Machine-learning estimates, not calculations

surrogate r2SCAN+rVV10 gives orthorhombic FeSe$_2$(101) on top of tetragonal AgIn$_5$Se$_8$(001) a work of separation W$_{sep}$ of 0.6 J m⁻².
surrogate r2SCAN+rVV10 predicts that R-3m PdCoO2(0001) on P63/mmc Ti(0001) has a work of separation W$_{sep}$ of 7.1 J m⁻².
surrogate r2SCAN+rVV10 gives body-centered cubic K(100) on top of hexagonal Ru$_7$B$_3$(0001) a work of separation W$_{sep}$ of 1.5 J m⁻².
surrogate r2SCAN+rVV10 predicts that rhombohedral perovskite CsGeI$_3$(11$\bar{2}$0) on top of cubic NaCl(100) has a work of separation W$_{sep}$ of 0.1 J m⁻².
surrogate r2SCAN+rVV10 predicts that cubic RbCl(100) on top of cubic RuSi(100) has a work of separation W$_{sep}$ of 0.8 J m⁻².
surrogate r2SCAN+rVV10 gives tetragonal NbP(103) on top of tetragonal Ir$_3$Si(101) a work of separation W$_{sep}$ of 3.7 J m⁻².
surrogate r2SCAN+rVV10 gives hexagonal YCu$_5$(0001) on top of cubic ZnTe(111)A (remark: this method failed a lab check: work of separation) a work of separation W$_{sep}$ of 1.7 J m⁻².
surrogate r2SCAN+rVV10 predicts that Fd-3m YRh2(111) on P63/mmc Ti3SiC2(0001) has a work of separation W$_{sep}$ of 4.6 J m⁻².
surrogate r2SCAN+rVV10 predicts that tetragonal TbPO$_4$(110) on top of wurtzite-stannite Cu$_2$CdSiS$_4$(110) has a work of separation W$_{sep}$ of 0.6 J m⁻².
surrogate r2SCAN+rVV10 predicts that tetragonal MoSi$_2$(101) on top of rhombohedral MgCN$_2$(11$\bar{2}$0) (remark: this method failed a lab check: work of separation) has a work of separation W$_{sep}$ of 0.7 J m⁻².
surrogate r2SCAN+rVV10 gives body-centered tetragonal Pa(110) on top of hexagonal MnSb(10$\bar{1}$0) a work of separation W$_{sep}$ of 2.7 J m⁻².
surrogate r2SCAN+rVV10 predicts that Pnma LaLuO3(001) on F-43m GaSb(110) has a work of separation W$_{sep}$ of 1.3 J m⁻².
surrogate r2SCAN+rVV10 predicts that P4/nmm AgLaOS(001) on Fd-3m MgAl2O4(100) has a work of separation W$_{sep}$ of 1.3 J m⁻².
surrogate r2SCAN+rVV10 gives orthorhombic BaMgF$_4$(010) on top of cubic SrS(100) a work of separation W$_{sep}$ of 0.8 J m⁻².
surrogate r2SCAN+rVV10 gives cubic Pd$_3$Sn(111) on top of cubic ZrIr$_3$(111) a work of separation W$_{sep}$ of 4.2 J m⁻².
surrogate r2SCAN+rVV10 predicts that hexagonal V$_2$AlC(0001) on top of cubic Pd$_3$Sn(110) has a work of separation W$_{sep}$ of 4.1 J m⁻².
surrogate r2SCAN+rVV10 predicts that tetragonal Sn(110) on top of tetragonal Ta$_2$B(101) has a work of separation W$_{sep}$ of 3.1 J m⁻².
surrogate r2SCAN+rVV10 gives cubic LuPd(110) on top of γ-Ni(111) a work of separation W$_{sep}$ of 3.7 J m⁻².
surrogate r2SCAN+rVV10 predicts that rhombohedral B$_6$As(01$\bar{1}$2) on top of hexagonal MoS$_2$(0001) has a work of separation W$_{sep}$ of 1.1 J m⁻².
surrogate r2SCAN+rVV10 predicts that Fm-3m K2PdCl6(110) on P4/nmm LaOF(100) has a work of separation W$_{sep}$ of 0.4 J m⁻².
surrogate r2SCAN+rVV10 gives hexagonal Re(10$\bar{1}$1) on top of monoclinic Cu$_6$Sn$_5$(110) a work of separation W$_{sep}$ of 3.6 J m⁻².
surrogate r2SCAN+rVV10 gives cubic Fe(110) on top of rhombohedral Ni$_3$S$_2$(10$\bar{1}$1) a work of separation W$_{sep}$ of 3 J m⁻².
surrogate r2SCAN+rVV10 predicts that hexagonal TaB$_2$(10$\bar{1}$1) on top of cubic ZrIr$_3$(100) has a work of separation W$_{sep}$ of 5.2 J m⁻².
surrogate r2SCAN+rVV10 gives P63/mmc Re(10-10) on Fm-3m ThN(100) a work of separation W$_{sep}$ of 2.9 J m⁻².
surrogate r2SCAN+rVV10 gives I4/m CsAgO(110) on P42/nmc ZrO2(101) a work of separation W$_{sep}$ of 0.5 J m⁻².
surrogate r2SCAN+rVV10 gives rhombohedral Bi$_4$Se$_3$(0001) on top of rhombohedral RbLaO$_2$(0001) (remark: this method failed a lab check: work of separation) a work of separation W$_{sep}$ of 0.3 J m⁻².
surrogate r2SCAN+rVV10 predicts that cubic ScPt$_3$(110) on top of monoclinic LaTaO$_4$(100) (remark: this method failed a lab check: work of separation) has a work of separation W$_{sep}$ of 1.9 J m⁻².
surrogate r2SCAN+rVV10 gives Fd-3m YPt2(111) on Pm-3m SrTiO3(110) (remark: this method failed a lab check: work of separation) a work of separation W$_{sep}$ of 2.1 J m⁻².
surrogate r2SCAN+rVV10 predicts that P21/m HfTe3(001) on P63/m Nb3S4(11-20) has a work of separation W$_{sep}$ of 0.3 J m⁻².
surrogate r2SCAN+rVV10 predicts that P-6m2 MoP(0001) on Im-3m K(111) has a work of separation W$_{sep}$ of 1.6 J m⁻².
surrogate r2SCAN+rVV10 gives body-centered cubic Na(110) on top of hexagonal Y$_5$Ge$_3$(10$\bar{1}$0) a work of separation W$_{sep}$ of 1 J m⁻².
surrogate r2SCAN+rVV10 gives P63/mmc Na3As(0001) on P-3m1 ZrS2(0001) a work of separation W$_{sep}$ of 0.7 J m⁻².